Estimates, from a fitted model

Columns: ML-estimated melting point [K]; ML-estimated hardness [HV]; ML-estimated bulk modulus [GPa]; ML-estimated Debye temperature [K]; ML-estimated highest optical phonon frequency [meV]
Mg3HgBr7 | 741 82 19 150 41
CsNi2Br3 | 797 128 17 131 33
K5Nd3Se7 | 1398 117 30 206 23
TeBr | 477 64 16 136 24
ordered Ba0.5Ca0.5F2 [Cmc2_1] | 1384 161 61 345 48
Mg2Se | 1443 165 47 328 34
GdRb3Cl6 | 1025 65 17 168 31
GdSi2 | 1760 440 90 336 51